Surrogate-model predictions

With surrogate r2SCAN+rVV10, we obtain for the tetragonal CuAl2(211)/orthorhombic FeAl6(001) interface an ideal work of separation of 2.51 J m-2. Calculations on Pm-3m SrMg(110) on P42/mnm MgF2(100) with surrogate r2SCAN+rVV10 (remark: this method failed a lab check: work of separation) yield an ideal work of separation of 0.56 J m-2. Calculations on Fm-3m PmPo(100) on I4/mmm NbGa3(101) with surrogate r2SCAN+rVV10 yield an ideal work of separation of 1.65 J m-2. Calculations on Pnma NiSi(011) on I4/mmm TiH2(101) with surrogate r2SCAN+rVV10 yield an ideal work of separation of 2.35 J m-2. Calculations on the tetragonal RuO2(101)/cubic Nb(100) interface with surrogate r2SCAN+rVV10 yield an ideal work of separation of 4.9 J m-2. Calculations on the rhombohedral Ti8C5(0001)/orthorhombic WTe2(001) interface with surrogate r2SCAN+rVV10 yield an ideal work of separation of 2.15 J m-2. Calculations on P-6m2 MoC(10-10) on P4/nmm LaOF(001) with surrogate r2SCAN+rVV10 (remark: this method failed a lab check: work of separation) yield an ideal work of separation of 0.8 J m-2. With surrogate r2SCAN+rVV10, we obtain for the hexagonal WC(10-11)/tetragonal Fe2B(101) interface an ideal work of separation of 4.15 J m-2. With surrogate r2SCAN+rVV10, we obtain for the TiSi2(010) [Cmcm]/cubic C(100) interface (remark: this method failed a lab check: work of separation) an ideal work of separation of 4.9 J m-2. Calculations on the cubic AlP(111)B/cubic AlAs(111)A interface with surrogate r2SCAN+rVV10 yield an ideal work of separation of 2.83 J m-2. With surrogate r2SCAN+rVV10, we obtain for K(110) on C-ended Ti3AlC(111) (antiperovskite structure) (remark: this method has passed no lab check, and failed one on pairs that react) an ideal work of separation of 1.27 J m-2. With surrogate r2SCAN+rVV10, we obtain for Bi(0001) on Si2N2O(010) (sinoite structure) (remark: this method failed its lab check) an ideal work of separation of 0.43 J m-2. With surrogate r2SCAN+rVV10, we obtain for Pm-3m SrHg(110) on Pnnm CrB4(100) an ideal work of separation of 2.78 J m-2. Calculations on P6222 NbSi2(10-10) on Fm-3m Tl2PtCl6(110) with surrogate r2SCAN+rVV10 (remark: this method failed a lab check: work of separation) yield an ideal work of separation of 1.82 J m-2. With surrogate r2SCAN+rVV10, we obtain for the hexagonal Ti2InN(0001)/tetragonal ZrH2(101) interface an ideal work of separation of 3.21 J m-2. With surrogate r2SCAN+rVV10, we obtain for the trigonal Ta2C(0001)/orthorhombic YSi(001) interface an ideal work of separation of 3.17 J m-2. Calculations on the cubic NdSb(100)/orthorhombic Pd3Te2(010) interface with surrogate r2SCAN+rVV10 yield an ideal work of separation of 1.39 J m-2. Calculations on the hexagonal TaSi2(0001)/hexagonal Nb2AlC(0001) interface with surrogate r2SCAN+rVV10 yield an ideal work of separation of 5.25 J m-2. With surrogate r2SCAN+rVV10, we obtain for the cubic Cu(111)/cubic ZrRh3(111) interface an ideal work of separation of 3.76 J m-2. Calculations on Pm-3m ZrRh3(111) on R-3m PtCoO2(0001) with surrogate r2SCAN+rVV10 yield an ideal work of separation of 6.15 J m-2. With surrogate r2SCAN+rVV10, we obtain for the cubic TiRu(110)/tetragonal Ti4O5(100) interface an ideal work of separation of 3.21 J m-2. With surrogate r2SCAN+rVV10, we obtain for the hexagonal WN(10-10)/tetragonal In(101) interface an ideal work of separation of 0.91 J m-2. With surrogate r2SCAN+rVV10, we obtain for the tetragonal MoO2(100)/orthorhombic W2C(010) interface an ideal work of separation of 3.75 J m-2. With surrogate r2SCAN+rVV10, we obtain for P4/mmm FePt(100) on P4/mmm FePd(001) an ideal work of separation of 5.48 J m-2. Calculations on I4/mmm Gd2BiO2(101) on Pm-3m NbRh3(100) with surrogate r2SCAN+rVV10 yield an ideal work of separation of 2.35 J m-2. With surrogate r2SCAN+rVV10, we obtain for the orthorhombic IrGe(011)/hexagonal AuSn(10-10) interface an ideal work of separation of 2.14 J m-2. Calculations on the cubic SrMg(110)/monoclinic Ta6S(10-1) interface with surrogate r2SCAN+rVV10 yield an ideal work of separation of 1.86 J m-2. Calculations on the tetragonal TaP(103)/orthorhombic SrZnO2(100) interface with surrogate r2SCAN+rVV10 (remark: this method failed a lab check: work of separation) yield an ideal work of separation of 1.11 J m-2. Calculations on the hexagonal WC(10-11)/tetragonal SnO2(101) interface with surrogate r2SCAN+rVV10 (remark: this method failed a lab check: work of separation) yield an ideal work of separation of 4.03 J m-2. Calculations on the cubic MgAg(110)/tetragonal CuAlS2(101) interface with surrogate r2SCAN+rVV10 (remark: this method failed a lab check: work of separation) yield an ideal work of separation of 0.95 J m-2. Calculations on the monoclinic InNbO4(010)/orthorhombic Sr3SiO(100) interface with surrogate r2SCAN+rVV10 yield an ideal work of separation of 1.44 J m-2. With surrogate r2SCAN+rVV10, we obtain for the hexagonal LiPd(10-10)/hexagonal Nb3Se4(10-10) interface an ideal work of separation of 1.7 J m-2.